Crystal	Symmetry	Case	Method	Remark	Result
36.5GeO$_2$–36.5ZnO–10.5Ga$_2$O$_3$–16.6WO$_3$ glass (mol%)	-	-	ML-r2SCAN	a learned potential made the glass	static dielectric constant 10.1
SnO$_2$(100) (P4$_2$/mnm)/Li$_2$S(111) (Fm$\bar{3}$m) stack	-	-	ML-r²SCAN+rVV10 with HSE06 band edges	-	valence band discontinuity ΔE$_v$ (positive if higher in the film) -2.69 eV
FeNi$_{47}$Ge$_{16}$BRh$_{14}$	Imm2	-	ML-r2SCAN	-	estimated energy gap 0.00 eV
LaPdZn$_2$Sn	Imm2	-	ML-r2SCAN	-	intraband plasma frequency 4.73 eV
CaSbO$_2$Cl	P2$_1$/m	-	ML-r²SCAN+rVV10	-	formation energy -2.31 eV per atom
GeCe2Te4(0001) surface	R-3m	-	ML-r²SCAN+rVV10	-	ionization potential 5.52 eV
Mg2La on c-BN(001)	-	-	ML-r²SCAN with HSE06 band edges	this method failed a lab check	E$_c$ − E$_F$ at the interface 3.28 eV
K$_2$Mn$_6$Zn$_4$C$_4$SO$_{22}$	R3	-	ML-r²SCAN+U and HSE06	-	static dielectric constant κ 9.9
Ge$_{52}$Ga$_{21}$S$_{27}$ glass	-	-	ML-r²SCAN+rVV10	a learned potential made the glass	mass per unit volume 4.51 g cm⁻³
63.5HfO$_2$–19.8Al$_2$O$_3$–16.8TiO$_2$ glass (mol%)	-	-	ML-r²SCAN with HSE06's shift	a learned potential made the glass; this method failed a lab check	estimated E$_{Tauc}$ 4.31 eV
interface of Al$_{0.375}$Ga$_{0.625}$P$_{0.5}$Sb$_{0.5}$ with InAlAs (31.25% In) on a (001) InP substrate	-	-	ML-HSE06 + spin-orbit coupling	this method failed a lab check	valence band discontinuity ΔE$_v$ (positive if higher in the first layer) 0.45 eV
Ti$_3$Cr$_4$GeIr$_4$O$_{24}$	P4$_2$nm	-	ML-r²SCAN+U	-	estimated energy gap 0.00 eV
BiScIrO$_6$	P$\bar{3}$1c	-	ML-r2SCAN	-	estimated energy gap 0.17 eV
BaSbO$_2$Cl	Cmcm	point defect $\mathrm{Bi_{Sb}}$, in the growth limit that most favours this defect	ML-r²SCAN with HSE06 band edges	further charges may be stable	defect formation energy with E$_F$ halfway between the VBM and CBM 0.21 eV
Pm-3m VTc(111) on Cccm SrGa2Te4(010)	-	-	ML-r²SCAN+rVV10	this method failed a lab check	work per unit area to separate the interface into two free surfaces 1.81 J m-2
Li3Ni3MnO8	R-3m	(12-32) surface	ML-r²SCAN+U	-	γ$_{surf}$ 1.08 J m-2
amorphous Si82Y18 oxynitride with 10% N	-	-	an ML model of a learned potential	-	density (d) 2.82 g cm⁻³
amorphous Zn82Hf18 oxynitride with 60% N	-	-	ML-r²SCAN+rVV10	a learned potential made the glass	modulus of elasticity 106 GPa
CaAg$_{16}$Cd$_7$Si$_8$S$_{32}$	Cm	interstitial S diffusion, path: the easiest	ML-r²SCAN+rVV10 on a learned potential's paths	-	activation energy for migration 0.54 eV
AlZnCu$_2$Ni$_2$PdPt	P4mm	-	ML-r2SCAN	-	intraband plasma frequency 5.11 eV
CaLaIrGa	Amm2	-	ML-r2SCAN	-	estimated energy gap 0.00 eV
RhZn2Ga	F222	-	ML-r2SCAN	-	intraband plasma frequency 3.14 eV
Sb$_{19}$Fe$_{14}$As$_{25}$Te$_{42}$ glass	-	-	ML-r²SCAN+D3	a learned potential made the glass	estimated electronic band gap ignoring tail states 1.07 eV
MoS$_2$ monolayer/amorphous Ti$_{0.6}$Si$_{0.4}$O$_2$ interface	-	-	ML-r²SCAN with hybrid band edges	a learned potential made the glass; this method failed a lab check	CBO (insulator minus the semiconductor) 1.05 eV